Estimated by a model fitted to DFT

ML-predicted DFT-HSE06 run on 4H-SiC in P63mc, vanadium (V, which isn't a vacancy) on C's site next to interstitial K finished: binding energy of the complex (vanadium_C^× + K_i^• -> (vanadium_C-K_i)^•, energy cost of separating the pair) = 0.49 eV
surrogate HSE06 run on silicon, complex of Sb in place of one Si atom and a Na_i interstitial finished: binding energy (positive if they attract) (between neutral defects) = -0.05 eV
ML-predicted HSE06 run on cubic CdTe, I_Te substitutional defect with the Li_i defect as its nearest neighbour (remark: shallow levels aren't counted) finished: ε(+2/0) above the valence band maximum = 1.43 eV
ML-HSE06 run on hexagonal La2O3 in P-3m1, W_La substitution paired with tungsten in place of one lanthanum atom finished: binding energy of the neutral pair = 1.3 eV
ML-HSE06 run on wurtzite AlN, S_N substitution beside In in place of one Al atom finished: binding energy (Fermi level at the valence band's top) = -0.08 eV
ML-estimated HSE06 run on SiGe, ordered as zinc blende (the real alloy is random), Bi replacing a Ge atom next to a Pd atom occupying a Ge site finished: binding energy (positive if they attract) (Bi_Ge(+1) + Pd_Ge(0) → Bi_Ge–Pd_Ge(+1)) = 0.13 eV
ML-HSE06 run on m-HfO2, Zr occupying one Hf site as a nearest neighbour of an interstitial Ni atom finished: binding energy (positive if they attract) (Fermi level at the host's own trapped hole's level) = 0 eV
ML-estimated HSE06 run on ZnTe in F-43m, Ga(i)^+1, zinc-blende finished: diffusion barrier = 0.97 eV
ML-estimated HSE06 run on theta-Al2O3, Ge on Al's site next to Zr on Al's site finished: stabilization energy of the pair in Ge_Al(+1) + Zr_Al(+1) → Ge_Al–Zr_Al(+2) = -0.48 eV
surrogate HSE06 run on 2H-MoS2 in P63/mmc, K on Mo's site next to interstitial Na (remark: shallow levels aren't counted) finished: E(0/-1) − E_VBM = 0.47 eV
ML-predicted HSE06 run on HfSiO4 in I41/amd, -1 state of As_O + V_O complex, zircon-type finished: migration barrier = 3.95 eV
ML-estimated HSE06 run on wurtzite GaN in P63mc, Mg on Ga's site next to interstitial H finished: binding energy in the neutral charge state = 4.18 eV